Surrogate-model predictions

{"formula": "monoclinic Ga2O3", "case": "single Sn atom replacing Ga and one N atom in an interstitial position on neighbouring sites", "xc": "estimated HSE06", "binding energy of the pair in charge state +2 [eV]": -0.51}
{"formula": "wurtzite GaN", "case": "nearest-neighbor pair of a Te atom occupying a N site and Si at a Ga site", "xc": "ML-HSE06", "complex binding energy with E_F at mid-gap [eV]": -0.61}
{"formula": "quartz-type GeO2", "case": "single S atom replacing O paired with the C_O substitutional defect at nearest-neighbour distance", "xc": "ML-HSE06", "remark": "shallow levels aren't counted", "+2/+1 charge-state transition energy above the VBM [eV]": 2.27}
{"formula": "4H-SiC", "case": "F_C-Mn_i pair", "xc": "surrogate HSE06", "charge-conserving binding energy for F_C(+1) + Mn_i(+2) → F_C–Mn_i(+3) [eV]": 0.38}
{"formula": "ferroelectric orthorhombic HfO2", "case": "interstitial Na next to interstitial O", "xc": "surrogate HSE06", "remark": "shallow levels aren't counted", "transition level for +2/+1 relative to the VBM [eV]": 0.58}
{"formula": "α-quartz SiO2", "case": "S_O-C_i complex", "xc": "ML-predicted HSE06", "energy lowering upon pairing, S_O(0) + C_i(-1) → S_O–C_i(-1) [eV]": 0.97}
{"formula": "zinc-blende GaSb", "case": "substitutional Ta on the Ga site adjacent to the F-on-Sb substitution", "xc": "ML-predicted HSE06", "remark": "shallow levels aren't counted", "E(0/-2) − E_VBM [eV]": 0.63}
{"formula": "rhombohedral LaAlO3", "case": "Cl substituting for O and substitutional Lu on the La site side by side", "xc": "ML-predicted HSE06", "remark": "shallow levels aren't counted", "thermodynamic +2/+1 level above the valence band [eV]": 0.11}
{"formula": "sapphire (Al2O3)", "case": "C_O-O_i pair", "xc": "surrogate HSE06", "binding energy for C_O(0) + O_i(0) → C_O–O_i(0) [eV]": 3.3}
{"formula": "bulk hexagonal BN", "case": "Si in place of one B atom beside a N_B substitution", "xc": "ML-estimated HSE06", "remark": "shallow levels aren't counted", "transition level for +2/+1 relative to the VBM [eV]": 0.54}
{"formula": "HfZrO4", "sg": "Pc", "case": "first-neighbour pair formed by an extra C atom between lattice sites and a single Ta atom replacing Hf, an ordered alloy", "xc": "surrogate HSE06", "remark": "shallow levels aren't counted", "ε(-2/-3) referenced to the valence band edge [eV]": 5.02}
{"formula": "m-ZrO2", "case": "Si on Zr's site next to interstitial Zr", "xc": "ML-HSE06", "remark": "shallow levels aren't counted", "+2/0 thermodynamic level (from VBM) [eV]": 4.2}
{"formula": "diamond", "case": "As on C's site next to interstitial Be", "xc": "estimated HSE06", "neutral binding energy [eV]": 0.92}
{"formula": "cuprite Cu2O", "case": "W-on-Cu substitution and a single Co interstitial on neighbouring sites", "xc": "ML-HSE06", "remark": "shallow levels aren't counted", "(+1/0) level measured from the valence band maximum [eV]": 1.17}
{"formula": "diamond cubic Si", "case": "Pt at a site normally held by Si and a single Cl interstitial side by side", "xc": "surrogate HSE06", "remark": "shallow levels aren't counted", "thermodynamic 0/-1 level above the valence band [eV]": 0.93}
{"formula": "rutile SnO2", "case": "Be on Sn's site next to interstitial Mn", "xc": "surrogate HSE06", "remark": "shallow levels aren't counted", "location of ε(+3/+2) above the valence band edge [eV]": 0.37}